Surrogate-model predictions

ML-HSE06 run on alpha-Al2O3 [R-3c], C on Al's site next to Fe on Al's site finished: binding energy (positive if they attract) (Fermi level at the valence band's top) = -0.69 eV
ML-HSE06 run on wurtzite BeO [P63mc], C on O's site next to interstitial N finished: binding energy (positive if they attract) (C_O(0) + N_i(0) → C_O–N_i(0)) = 3.6 eV
estimated HSE06 run on C [Fd-3m], P on C's site next to interstitial H finished: binding energy (positive if they attract) (Fermi level at the valence band's top) = -1.22 eV
surrogate HSE06 run on baddeleyite-type HfO2, Al_Hf–O_i complex finished: binding energy (positive if they attract) (Al_Hf(-1) + O_i(0) → Al_Hf–O_i(-1)) = 0.63 eV